Q: What does ML-DFT (r2SCAN) give for WMoO6 (space group P-1)?
A: The static dielectric constant κ is 62.6.

Task: estimate the ML-r2SCAN+U and HSE06 result for LiYW3O8 (space group P3m1).
Answer: static dielectric constant κ 13.5

Q: What does ML-DFT (r2SCAN) give for SmInTeO6 (space group No. 15)?
A: The static dielectric constant κ is 12.4.

Q: What does ML-r2SCAN and r2SCAN+rVV10 give for Mn2GaCrS4 (space group No. 164)?
A: The static dielectric constant κ is 12.6.

Task: estimate the ML-r2SCAN+U and HSE06 result for Sr2Mn2FeIrO12 (space group Cmcm).
Answer: static dielectric constant κ 16.3

Q: What does ML-DFT (r2SCAN) give for Tl2GeF6 (space group No. 64)?
A: The static dielectric constant κ is 15.5.

Q: What does ML-r2SCAN and r2SCAN+rVV10 give for La2BiAsS3 (space group No. 173)?
A: The static dielectric constant κ is 30.0.

Q: What does ML-r2SCAN and HSE06 give for NiCN2 (space group P63/mmc)?
A: The static dielectric constant κ is 10.1.

Q: What does ML-DFT (r2SCAN) give for CsLiTi4O9 (space group P-1)?
A: The static dielectric constant κ is 18.2.

Q: What does ML-r2SCAN and r2SCAN+rVV10 give for Mn2CrTe3 (space group No. 72)?
A: The static dielectric constant κ is 10.3.

Task: estimate the ML-r2SCAN+U and HSE06 result for Bi(IO3)3 (space group No. 146).
Answer: static dielectric constant κ 15.7

Q: What does ML-r2SCAN and HSE06 give for KAuF6 (space group R-3)?
A: The static dielectric constant κ is 4.72.

Task: estimate the ML-r2SCAN and r2SCAN+rVV10 result for Si3As4 (space group No. 121).
Answer: static dielectric constant κ 14.0

Q: What does ML-DFT (r2SCAN) give for CaGa2Te4 (space group Aea2)?
A: The static dielectric constant κ is 13.8.

Task: estimate the ML-r2SCAN and HSE06 result for CsLuF4 (space group No. 51).
Answer: static dielectric constant κ 7.6

Q: What does ML-DFT (r2SCAN) give for Tl2O3 (space group No. 14)?
A: The static dielectric constant κ is 24.5.

Task: estimate the ML-r2SCAN and r2SCAN+rVV10 result for BiInS3 (space group No. 40).
Answer: static dielectric constant κ 23.3

Task: estimate the ML-r2SCAN+U and HSE06 result for MnP2O7 (space group No. 2).
Answer: static dielectric constant κ 8.2

Q: What does ML-r2SCANh give for Mg4Tl2CdS6 (space group P21/m)?
A: The static dielectric constant κ is 22.4.

Q: What does ML-DFT (r2SCAN) give for CaHf2GeO6 (space group No. 38)?
A: The static dielectric constant κ is 15.7.

Task: estimate the ML-DFT (r2SCAN) result for Cu3PSe3Te (space group No. 63).
Answer: static dielectric constant κ 15.2

Task: estimate the ML-r2SCAN and r2SCAN+rVV10 result for Se2SF9 (space group No. 148).
Answer: static dielectric constant κ 6.7

Task: estimate the ML-DFT (r2SCAN) result for KCu3AlSi3O10(OH)2 (space group No. 1).
Answer: static dielectric constant κ 6.28

Task: estimate the ML-DFT (r2SCAN) result for YbB3O6 (space group No. 15).
Answer: static dielectric constant κ 8.7